To the reader: each result here is what a machine-learned model estimates the named functional would give, not a calculation or measurement. Some random noise has been added.

ML-predicted HSE06 pair binding energy (energy of the isolated neutral defects minus that of the neutral pair) for the 1NN complex of the Nb_Si substitutional defect with a single Sn atom replacing Zr in zircon, ZrSiO4: 0.3 eV.
Based on ML-predicted r2SCAN+rVV10, the relaxed work of separation (cost per unit area of detaching the film, with the impurity on the more favourable face) for Cr(110) on Ni2Si(100) (Co2Si structure) with 8.7 atoms of N per square nanometre between them (remark: this method has passed no lab check, and failed one on pairs that react) is estimated at 2.2 J/m².
Note on V3Si (A15) on SiGe(110) with Te on a host lattice site at the interface (remark: an idealized interface): interfacial segregation energy with ML-predicted r2SCAN is -2.51 eV.
[ML-predicted r2SCAN] The work of separation (relaxed separated slabs minus the joined interface, per unit area, with the impurity on its preferred side) for Ru-ended RuSi(111) (caesium chloride structure) coated with Mo(110), with 1.0e15 atoms/cm² of P at the boundary (remark: not checked against measurements) is 2.70 J/m².
